Calculated results with some random noise added

* GaN, magnesium substitutional on gallium complexed with an oxygen substitutional on nitrogen (Mg$_\text{Ga}$–O$_\text{N}$): approximate DFT-HSE06 association energy for E$_{F}$ at the CBM (positive = bound) 1.03 eV
* cubic Y2O3 (Ia-3), Ca on Y's site next to Ge on Y's site: approximate DFT-HSE06 association energy for neutral pair from neutral constituents (positive = bound) 4.39 eV
* diamond (C), divacancy (Va$_\text{C}$–Va$_\text{C}$): approximate DFT-HSE06 association energy for neutral pair from neutral constituents (positive = bound) 3.74 eV
* InGaZnO$_{4}$ (#10), aluminum substitutional on gallium complexed with fluorine at an interstitial site (Al$_\text{Ga}$–F$_\text{i}$), an ordered alloy: approximate DFT-HSE06 (remark: Al_Ga–F_i can rearrange into a lower defect; F_i can rearrange into a lower defect) association energy for Al$_\text{Ga}$[0] + F$_\text{i}$[0] ⇌ (Al$_\text{Ga}$-F$_\text{i}$)[0] (positive = bound) -0.03 eV
* cubic BAs (F-43m), C on As's site next to a vacancy of B: approximate DFT-HSE06 association energy for E$_{F}$ at midgap (positive = bound) 0.03 eV
* monoclinic ZrO$_{2}$, fluorine substitutional on oxygen complexed with a vacant oxygen site (F$_\text{O}$–Va$_\text{O}$): approximate DFT-HSE06 association energy for F$_\text{O}$[+] + Va$_\text{O}$[0] ⇌ (F$_\text{O}$-Va$_\text{O}$)[+] (positive = bound) -0.29 eV
* Si, substitutional germanium atom complexed with sodium at an interstitial site (Ge$_\text{Si}$–Na$_\text{i}$): approximate DFT-HSE06 association energy for E$_{F}$ at midgap (positive = bound) 0.1 eV
* HfZrO$_{4}$ (#7), aluminum substitutional on zirconium complexed with a fluorine substitutional on oxygen (Al$_\text{Zr}$–F$_\text{O}$), an ordered alloy: approximate DFT-HSE06 association energy for Al$_\text{Zr}$[−] + F$_\text{O}$[−] ⇌ (Al$_\text{Zr}$-F$_\text{O}$)[2−] (positive = bound) 0.43 eV